Values estimated by a neural network for materials that may not exist (not simulated directly):

compound & space group & case & method & remark & result \\
\hline
Si-La-Ta-O-N glass (cation ratio Si:La:Ta = 50:35:15, N/(N+O) = 0.39) & - & - & ML-r²SCAN & a learned potential made the glass & estimated band gap (tail states included) 2.90 eV \\
body-centered tetragonal In(101) contact to zircon-type YVO₄(100) & - & - & ML-r²SCAN+rVV10 with HSE06 band edges & this method failed a lab check & n-type Schottky barrier 0.30 eV \\
rhombohedral CuFeF₆ & R3̄ & (415̄0) facet & ML-r²SCAN & - & Ead of F using r²SCAN 2.08 eV \\
triclinic AgCuF₅ & P1̄ & (011̄) facet & ML-r²SCAN+U & - & VBM depth below vacuum 8.79 eV \\
bismuth lanthanum oxide glass (Bi₀.₆₂La₀.₃₈O₁.₅) & - & - & ML-r²SCAN+rVV10 & a learned potential made the glass & Young's modulus (Y) 47.2 GPa \\
orthorhombic LiRaScS₃ & Cmcm & - & ML-r²SCAN & - & G 33.6 GPa \\
crystalline MoTaN₂/a-HfO₂ interface, with 7 O/nm² at the interface & - & - & ML-r²SCAN & a learned potential made the glass; this method failed a lab check & effective work function 5.15 eV \\
fcc Pt(100)/trigonal SiO₂(101̄1) junction, coincidence cell 2 & - & - & ML-r²SCAN+rVV10 & this method failed a lab check & work of separation 2.04 J m⁻² \\
monoclinic Au₈Fe₂Bi & C2/m & - & ML-r²SCAN & - & plasma frequency 3.88 eV \\
Be₃Rh/a-HfO₂ interface & - & - & ML-r²SCAN & a learned potential made the glass & work per unit area to separate the interface without relaxation 3.48 J m⁻² \\
Ti₃Pt/a-Al₂O₃ interface & - & - & ML-r²SCAN & a learned potential made the glass; this method failed a lab check & effective work function 3.81 eV \\
Ga₀.₇₅In₀.₂₅As–Ga₀.₃₇₅In₀.₆₂₅P heterointerface (substrate: GaAs₀.₀₆₂₅P₀.₉₃₇₅(001)) & - & - & ML-HSE06 with spin–orbit coupling & this method failed a lab check & conduction band step from the first layer to the second layer 0.13 eV \\
amorphous Zr58La42 oxynitride with 12% N & - & - & ML-r²SCAN with HSE06's shift & a learned potential made the glass; this method failed a lab check & estimated optical band gap Eg from the Tauc plot 3.87 eV \\
hexagonal P & P6₃/mmc & Se at infinite dilution & ML-r²SCAN+rVV10 & - & enthalpy of dissolution of the solute from its elemental form 0.38 eV \\
orthorhombic V₆TaMn & Cmmm & - & ML-r²SCAN & - & G 45.3 GPa \\
orthorhombic Y₂Pt₂Cu & Immm & (110) facet & ML-RPBE & - & Ead of H using RPBE -0.39 eV \\
Ca3Sb2 & P-3m1 & - & ML-r²SCAN+rVV10 & - & bulk modulus 34.2 GPa \\
MgIn4Sn & C2/c & (20-1) surface & ML-r²SCAN & - & work function φ 3.95 eV \\
Ag2Ga2SeS3 & C2 & P on Se's site, in the growth that favours it most & ML-r²SCAN with HSE06 band edges & further charges may be stable & defect formation enthalpy with the Fermi energy at midgap 0.93 eV \\
C3H6O2 & Pnma & - & ML-r²SCAN & - & bulk modulus 11.5 GPa \\
hexagonal Gd₆Y₁₀Er₆TeSe & P6̄m2 & - & ML-r²SCAN & - & E_f -0.27 eV/atom \\
orthorhombic CaAg₂SiTe₄ & I222 & - & ML-r²SCAN+rVV10 & - & G 9.4 GPa \\
trigonal Nb₃HC₂O & P3̄m1 & - & ML-r²SCAN & - & estimated energy gap 0.00 eV \\
hexagonal SrCuSn & P6̄m2 & - & ML-r²SCAN & - & E_f -0.44 eV/atom \\
hexagonal EuIn₂P₂ & P6₃/mmc & europium vacancy hopping, path: the easiest & ML-r²SCAN+rVV10 on a learned potential's paths & - & E_mig 2.00 eV \\
Ag(111) on Mg-ended KMgF3(001) (cubic perovskite structure) & - & - & ML-r²SCAN+rVV10 with HSE06 band edges & - & n-type Schottky barrier 4.71 eV \\
KRaVO4 & Pnma & Ra on K's site & an ML model of the study of a defect (r²SCAN, against HSE06's band edges, with one trapped carrier's self-interaction removed) & further charges may be stable & E_form (mid-gap Fermi level, growth conditions favoring the defect) -1.14 eV \\
NaTi3Ag3GeO10 & R-3c & - & ML-r²SCAN & - & G 50 GPa \\
AlSrOx glass (Al:Sr = 61:39) & - & - & ML-r²SCAN+rVV10 & a learned potential made the glass & mass density 3.61 g cm⁻³ \\
CeHf3O8 & P4/mnc & - & ML-r²SCAN & - & ion-clamped dielectric constant 5.42 \\
Ca3BaTe4 & R-3m & temperature: 300 & ML-r²SCAN & - & lattice contribution to the thermal conductivity at 300 K (directional average, single isotope per element, r2SCAN + BTE) 4.3 W/m-K \\
cubic CuCo₄GaS₈ & F4̄3m & neutral vacant sulfur site, S-rich regime & ML-r²SCAN+rVV10 & - & formation energy 2.98 eV \\